Learned estimates of DFT results (not calculations)

Crystal & Symmetry & System & Functional & Remark & (0/−1) charge transition level above the VBM [eV] \\
\hline
Cu2ScGaO4 & P-3m1 & Co on Sc's site & ML-r2SCAN with HSE06 band edges & further charges may be stable & 1.48 \\